Machine-learning estimates, not calculations

TaN(10-11) (P-62m)/cubic HfO2(110); estimated r2SCAN+rVV10 (remark: this method failed a lab check: work of separation); work of separation: 2.2 J/m²
P63/mmc Ti2AlN(0001) on C2/m MnPS3(001); estimated r2SCAN+rVV10 (remark: this method failed a lab check: work of separation); work of separation: 3.4 J/m²